Rough figures, taken from calculations and perturbed at random

Task: estimate the approximate HSE06 result for the (Ca<sub>Al</sub>–C<sub>O</sub>) defect complex in α-alumina (space group R-3c, #167) (remark: the host may rearrange around C_O–Ca_Al(+3); C_O(+4) may not be converged).
Answer: binding energy (positive if they attract) (C_O(+4) + Ca_Al(-1) → C_O–Ca_Al(+3)) 3.13 eV

Q: What does approximate HSE06 give for Sc on Hf's site next to Sc on Hf's site in monoclinic HfO2 (space group P21/c) (remark: the host may rearrange around Sc_Hf–Sc_Hf(+1))?
A: The transition level above valence band (+1/0) is -0.06 eV.

Q: What does approximate HSE06 give for the complex formed by a substitutional vanadium impurity at the silicon site and a substitutional boron impurity at the carbon site in 4H-silicon carbide?
A: The binding energy (positive if they attract) (B_C(-1) + vanadium_Si(-1) → B_C–vanadium_Si(-2)) is -1.39 eV.

Q: What does approximate HSE06 give for the (V<sub>Ga</sub>–Sc<sub>Ga</sub>) defect complex in gallium nitride (remark: Sc_Ga–v_Ga can rearrange into a lower defect)?
A: The binding energy (positive if they attract) (Sc_Ga(0) + v_Ga(-1) → Sc_Ga–v_Ga(-1)) is 0.66 eV.

Q: What does approximate HSE06 give for F on O's site next to Zr on Sc's site in cubic Sc2O3 (space group Ia-3)?
A: The binding energy (positive if they attract) (F_O(+1) + Zr_Sc(0) → F_O–Zr_Sc(+1)) is -0.01 eV.

Q: What does approximate HSE06 give for Si on Ga's site next to a vacancy of Ga in zinc-blende GaAs (space group F-43m) (remark: v_Ga can rearrange into a lower defect)?
A: The binding energy (positive if they attract) (between neutral defects) is 1.29 eV.

Task: estimate the approximate r²SCAN result for diffusion of the Hf<sub>Y</sub>-V<sub>Y</sub> complex in bixbyite yttrium oxide (space group Ia-3, #206) (-2 charge state).
Answer: migration barrier (in all three dimensions) 3.22 eV

Task: estimate the approximate HSE06 result for the (Ge<sub>Zr</sub>–Ga<sub>Zr</sub>) defect complex in m-zirconia (remark: the host may rearrange around Ga_Zr–Ge_Zr(+1)).
Answer: transition level above valence band (+1/0) 1.15 eV